At the ML-r²SCAN shifted to the HSE06 gap level, C12H15ClO3S (space group C2) shows an onset of direct absorption at 1 per μm of 4.95 eV. At the ML-r²SCAN+rVV10 shifted to the HSE06 gap level, Cl8CsH2Ta (space group P-1) shows a birefringence at long wavelengths of 0.045. At the ML-DFT-r2SCAN level, Al3MnSi12 (space group P4/mmm) shows a largest spin moment within a sphere of 2.21 μB. At the ML-DFT-r2SCAN level, Rb2SnZn (space group Cmcm) shows a hole density of states mass of 1.62 m_e. According to ML-r²SCAN+U and HSE06, ErH2O2Ru (space group P-1) has a reflectance below the gap of 0.185. At the ML-DFT-r2SCAN level, InIr3Y2 (space group R-3m) shows a width of hyperbolic range of 0.000 eV. At the ML-DFT-r2SCAN level, Rh3Sr4Zn (space group Pmm2) shows an elastic constant (C66) of 20.7 GPa. At the ML-DFT-r2SCAN level, Au2Mn2NSr2 (space group C2/m) shows an elastic constant (C66) of 31.4 GPa. At the ML-DFT-r2SCAN level, IrNb3V8 (space group R3m) shows an interband ε2 (0.5 eV) of 79. According to ML-r²SCAN+U, O8Pt3Ru (space group I4/m) has a distance to the next valence band of its spin of 0.101 eV. At the ML-r²SCAN+U shifted to the HSE06 gap level, O4SbTiV (space group Cmcm) shows a birefringence at long wavelengths of 0.38. According to ML-r²SCAN shifted to the HSE06 gap with spin–orbit coupling, C2O6SmTl (space group C2/c) (remark: 4f levels left out) has an estimated onset above band gap of 0.163 eV. According to ML-optB86b-vdW, RuO4 (space group C2/c) has a volume of 15.5 Å³ per atom. According to ML-DFT-r2SCAN, Ni2FeGa7N10 (space group Fd-3m) has a size of the spin polarisation at Fermi level of 35.6 %. At the ML-r²SCAN+U shifted to the HSE06 gap level, MoNb2Ni2O8 (space group C2/c) shows a direct absorption at 589 nm of 5.7 per μm. According to ML-DFT-r2SCAN, LuPO4 (space group I41/amd) has a vibrational free energy (600 K) of -7 meV/atom.